# Values estimated by a neural network

## Nb3C2(01-12) surface (space group P-3m1)
ML-r2SCAN meta-GGA results
E_surf: 2.21 J m⁻²

## Ni4In4Li8RaO19 (space group Cc)
ML-HSE06 hybrid DFT results
predicted E_g: 2.38 eV